Estimated by a model fitted to DFT

At the estimated r²SCAN+rVV10 level, the CuZn(110)/Y2O3(110) interface (remark: this method failed a lab check: a work of adhesion's change between two substrates) shows a work of separation of 1.07 J/m².
According to estimated r²SCAN+rVV10, Ama2 Sr2SnS4(010) on I4/mmm Sr4As2O(001) has a work of separation of 0.79 J/m².
At the estimated r²SCAN+rVV10 level, P-3m1 HfS2(0001) on I-42m Cu2HgSiTe4(103) shows a work of separation of 0.28 J/m².
At the estimated r²SCAN+rVV10 level, Pt(100) on TaN(10-10) [P-62m] shows a work of separation of 4.63 J/m².